{"formula": "TaZnGa2", "sg": "P4/mmm", "xc": "ML-DFT (r2SCAN)", "plasma frequency ω_p [eV]": 6.54}
{"formula": "Y3Mg4Si2", "sg": "Pmmm", "xc": "ML-DFT (r2SCAN)", "plasma frequency ω_p [eV]": 2.97}
{"formula": "triclinic Pd₄Te₇", "sg": "No. 2", "xc": "ML-DFT (r2SCAN)", "plasma frequency ω_p [eV]": 3.36}
{"formula": "Ca2NbPt4Zn3", "sg": "P-4m2", "xc": "ML-DFT (r2SCAN)", "plasma frequency ω_p [eV]": 2.83}
{"formula": "monoclinic Yb₄Ta₆C₉", "sg": "No. 10", "xc": "ML-DFT (r2SCAN)", "plasma frequency ω_p [eV]": 2.11}
{"formula": "orthorhombic Sc₃Au₄Zn₄", "sg": "No. 71", "xc": "ML-DFT (r2SCAN)", "plasma frequency ω_p [eV]": 4.31}
{"formula": "cubic PtInSb", "sg": "No. 216", "xc": "ML-DFT (r2SCAN)", "plasma frequency ω_p [eV]": 5.41}
{"formula": "orthorhombic Y₃Fe₂Ga₉", "sg": "No. 71", "xc": "ML-DFT (r2SCAN)", "plasma frequency ω_p [eV]": 2.33}
{"formula": "tetragonal Cr₂NbSb", "sg": "No. 123", "xc": "ML-DFT (r2SCAN)", "plasma frequency ω_p [eV]": 3.57}
{"formula": "YHf3Fe8", "sg": "R3m", "xc": "ML-DFT (r2SCAN)", "plasma frequency ω_p [eV]": 3.24}
{"formula": "orthorhombic ZrAuGaO", "sg": "No. 47", "xc": "ML-DFT (r2SCAN)", "plasma frequency ω_p [eV]": 5.06}
{"formula": "cubic Ta₄GeAs₂", "sg": "No. 221", "xc": "ML-DFT (r2SCAN)", "plasma frequency ω_p [eV]": 4.27}
{"formula": "orthorhombic YbTm₃Cr₄O₁₆", "sg": "No. 69", "xc": "ML-r2SCAN+U", "plasma frequency ω_p [eV]": 0.39}
{"formula": "monoclinic Y₃Al₄Zn₂", "sg": "No. 12", "xc": "ML-DFT (r2SCAN)", "plasma frequency ω_p [eV]": 3.75}
{"formula": "cubic TiCoRhAl", "sg": "No. 216", "xc": "ML-DFT (r2SCAN)", "plasma frequency ω_p [eV]": 3.22}
{"formula": "cubic LaYNb₄Al₈", "sg": "No. 215", "xc": "ML-DFT (r2SCAN)", "plasma frequency ω_p [eV]": 2.37}
{"formula": "InHg2Ir6Au3", "sg": "P3m1", "xc": "ML-DFT (r2SCAN)", "Drude plasma frequency calculated with r2SCAN [eV]": 4.65}
{"formula": "rhombohedral ordered LaTe₀.₅Se₀.₁₂₅S₀.₃₇₅", "sg": "No. 166", "xc": "ML-r2SCAN+rVV10", "plasma frequency ω_p [eV]": 2.12}
{"formula": "orthorhombic Sr₃Ag₂Sb₃", "sg": "No. 63", "xc": "ML-r2SCAN+rVV10", "plasma frequency ω_p [eV]": 1.71}
{"formula": "cubic ZrCuAuIn", "sg": "No. 216", "xc": "ML-DFT (r2SCAN)", "plasma frequency ω_p [eV]": 5.15}
{"formula": "monoclinic Y₃CoGe", "sg": "No. 11", "xc": "ML-DFT (r2SCAN)", "plasma frequency ω_p [eV]": 1.59}
{"formula": "hexagonal Zr₃B₄P", "sg": "No. 187", "xc": "ML-DFT (r2SCAN)", "plasma frequency ω_p [eV]": 4.03}
{"formula": "Nb2Ni3Zn", "sg": "P63/mmc", "xc": "ML-DFT (r2SCAN)", "plasma frequency ω_p [eV]": 3.25}
{"formula": "Ba3CaV", "sg": "P21/m", "xc": "ML-DFT (r2SCAN)", "plasma frequency ω_p [eV]": 1.29}
{"formula": "Ca2CuAs2", "sg": "C2/m", "xc": "ML-r2SCAN+rVV10", "plasma frequency ω_p [eV]": 0.61}
{"formula": "Sb5Zn", "sg": "P6/mmm", "xc": "ML-DFT (r2SCAN)", "plasma frequency ω_p [eV]": 7.44}
{"formula": "trigonal Sr₂La₂CuRh", "sg": "No. 147", "xc": "ML-DFT (r2SCAN)", "plasma frequency ω_p [eV]": 2.01}
{"formula": "Mg2Au9Zn3", "sg": "C222", "xc": "ML-DFT (r2SCAN)", "plasma frequency ω_p [eV]": 6.20}
{"formula": "tetragonal CaIr₂As₂", "sg": "No. 129", "xc": "ML-r2SCAN, from the Fermi surface", "mean free-carrier plasma frequency ω_pl [eV]": 3.81}
{"formula": "cubic HfRhZnIn", "sg": "No. 216", "xc": "ML-DFT (r2SCAN)", "plasma frequency ω_p [eV]": 2.84}
{"formula": "Li2MnB2Te12As7Ru", "sg": "R-3m", "xc": "ML-DFT (r2SCAN)", "plasma frequency ω_p [eV]": 1.51}
{"formula": "tetragonal Rh₄Pd₄Ge", "sg": "No. 139", "xc": "ML-DFT (r2SCAN)", "plasma frequency ω_p [eV]": 4.62}